Surrogate-model predictions for real and hypothetical materials (not calculations)

Mn2Au (space group I4/mmm), (102) surface
functional: ML-r2SCAN meta-GGA
specific surface energy: 1.52 J m⁻²

rhombohedral GeTe(11-20)/cubic AlAs(100) junction
functional: ML-r2SCAN+rVV10
remark: this method failed a lab check
work per unit area to separate the interface into two free surfaces: 1.02 J m⁻²

AcNiGe(103) (space group #109)
functional: ML-r2SCAN meta-GGA
specific surface energy: 1.00 J m⁻²

non-crystalline Ta0.7Lu0.22Se0.08
functional: ML-r2SCAN with HSE06's shift
remark: a learned potential made the glass; this method failed a lab check
predicted Eg (Tauc): 2.66 eV